Within ML-r2SCAN meta-GGA, the Al<sub>2</sub>O<sub>3</sub>/Lu<sub>3</sub>Hf interface, interfacial oxygen 7 nm⁻² (remark: a learned potential made the glass; this method failed a lab check) is found to have an EWF of 3.15 eV.

the HfSiO<sub>4</sub>/crystalline MoC interface was studied in ML-r2SCAN meta-GGA (remark: a learned potential made the glass; this method failed a lab check), where its EWF equals 4.45 eV.

Within ML-r2SCAN meta-GGA, the HfO<sub>2</sub>/largely disordered BaLa interface (remark: a learned potential made the glass; this method failed a lab check) is found to have an EWF of 3.26 eV.

Within ML-r2SCAN meta-GGA, crystalline Ti3AgC4 on amorphous Al2O3 (remark: a learned potential made the glass; this method failed a lab check) is found to have an EWF of 3.93 eV.

Within ML-r2SCAN meta-GGA, the Al<sub>2</sub>O<sub>3</sub>/Sc<sub>3</sub>Mg interface, interfacial oxygen 7 nm⁻² (remark: a learned potential made the glass; this method failed a lab check) is found to have an EWF of 3.18 eV.

the HfO<sub>2</sub>/crystalline Ta<sub>3</sub>Be interface, interfacial oxygen 2 nm⁻² was studied in ML-r2SCAN meta-GGA (remark: a learned potential made the glass; this method failed a lab check), where its EWF equals 3.77 eV.

W3Os on amorphous ZrO2 with 2 O/nm² between them was studied in ML-r2SCAN meta-GGA (remark: a learned potential made the glass; this method failed a lab check), where its EWF equals 4.23 eV.

Within ML-r2SCAN meta-GGA, the HfO<sub>2</sub>/crystalline Ti<sub>3</sub>AlC<sub>4</sub> interface (remark: a learned potential made the glass; this method failed a lab check) is found to have an EWF of 3.52 eV.